In place of calculations or measurements, all entries below give a machine-learned model's estimate of what the named method would yield. Some random noise has been added.

For Ag at an interstitial site attached to the Se2V cluster in α-germanium, the capture energy (drop in energy on adding one neutral interstitial to the neutral cluster) expected from ML-estimated HSE06 is 3.0 eV.
Entry for the (Zr(i) + P(Te)) complex in cadmium telluride CdTe: ML-estimated HSE06 binding energy (positive if they attract) (between neutral defects) = 2.4 eV.
The ML-estimated HSE06 binding energy of the added interstitial for an extra Hf atom between lattice sites held at a dopant-vacancy complex of composition TeV in diamond-cubic Ge (Fd$\bar{3}$m, No. 227) (remark: all defects neutral) is 3.1 eV.
Evaluating the E_bind (positive means attraction) for neutral defects for Pt_i–Zr_i in B1 MgO with ML-estimated HSE06 gives 5.71 eV.
The entry for Mg on Ge's site next to interstitial Na in diamond-cubic Ge (Fd-3m) records the ML-estimated HSE06 binding energy (positive if they attract) (between neutral defects) as 1.49 eV.
For the Al(111)/HfC(110) (rock salt type) interface with 1/4 ML of Cl (remark: not checked against measurements), the ML-estimated r2SCAN relaxed work of separation (impurity left on the energetically preferred surface) is about 2.02 J/m^2.
The ML-estimated HSE06 data give the pair binding energy (isolated defects minus complex) for neutral defects for the (La_Ga–Hf_i) defect complex in ZnGaInO4 (No. 10, ordered arrangement of the alloy atoms) as 0.4 eV.
ML-estimated r2SCAN predicts the segregation energy (minimum dopant energy over interface sites minus its energy within the semiconductor) for the W_i defect at the boundary between Ge(001) and a film of CaSi (CrB type) (remark: an idealized interface) to be about -1.8 eV.
In the case of a cluster of two Zn and two As substituted next to a vacancy in diamond-cubic Ge (Fd-3m) (remark: all defects neutral), the overall binding energy from ML-estimated HSE06 is about 4.9 eV.
Within the ML-estimated r2SCAN approximation, the interfacial segregation energy (energy at the preferred interface site, taking the semiconductor interior as zero) for the Ag/Si(110) heterointerface hosting a single Te atom replacing Si (remark: an idealized interface) takes the value -2.1 eV.
Within ML-estimated HSE06, the binding energy (positive if they attract) (between neutral defects) for a Cu–As defect pair (Cu_i–As_O) in rutile SnO2 comes to 1.7 eV.
Question: For Bi occupying one Si site in the interfacial region of OsO2/SiGe(001) (remark: an idealized interface), what is the dopant segregation energy (best interface site relative to the semiconductor interior, negative if the interface is preferred) in ML-estimated r2SCAN? Answer: -1.2 eV.
For a single Ni interstitial at the interface between Tm0.9Zn0.1O1.45 and Ge(001) (remark: an idealized interface; a learned potential made the glass), ML-estimated r2SCAN gives the segregation energy (negative when the best interface site is more stable than a site inside the semiconductor) as -1.9 eV.
Entry for interstitial S at the buried interface of Ni2Ga3-covered Si(110) (remark: an idealized interface): ML-estimated r2SCAN best-site segregation energy (interface minus semiconductor interior) = about -2.4 eV.
Using ML-estimated r²SCAN+rVV10, we find that the interfacial work of separation for an interface holding C at 1/4 monolayer coverage between Sn(100) and VN(001) (rock salt type) (remark: this method has passed no lab check, and failed one on pairs that react) is 1.3 J/m^2.
